ML estimates for real and hypothetical materials.

ML-DFT (r2SCAN) run on La3Cu2Rh4 (Cmcm) finished: mean imaginary part of the interband dielectric function from 800 to 2500 nm = 36.7